Estimated by a model fitted to DFT

According to estimated HSE, the Lu-F pair (Lu_{B}–F_{N}) in hexagonal boron nitride (remark: shallow levels aren't counted) has a transition level below conduction band (+1/0) of 2.38 eV.